Properties predicted by machine learning for possibly hypothetical materials:

| Crystal | Space group | System | Functional | Result |
|---|---|---|---|---|
| C₁₆H₁₈LiCl₂VO₂ | #2 | - | ML-r2SCAN+rVV10 | estimated electronic band gap 1.87 eV |
| Mg₂In₂Ni₄PdRh | #12 | - | ML-DFT (r2SCAN) | enthalpy of formation -0.27 eV atom⁻¹ |
| PaF4 | P3m1 | neutral F vacancy, F-rich | ML-r2SCAN+rVV10 | formation enthalpy 5.78 eV |
| Ba6PN2 | C2/m | neutral N vacancy, N-rich | ML-r2SCAN+rVV10 | formation enthalpy 1.67 eV |